| Crystal | Space group | Functional | Polaron binding energy for electrons [meV] |
|---|---|---|---|
| Ge(AsO₄)F | Pnma | ML-r²SCAN | 132 |
| Zr(CN2)2 | Pbcn | ML-r²SCAN | 179 |
| K₃LiSi₄ | P2₁/c | ML-r²SCAN | 37 |
| TiSnO₃ | P2₁/m | ML-r2SCAN+rVV10 and r2SCAN | 231 |